Learned estimates of DFT results (not first-principles results)

Calculations on the (010) surface of SrTaAsO6 (Pna21) with ML-r²SCAN yield a surface energy of 1.05 J/m².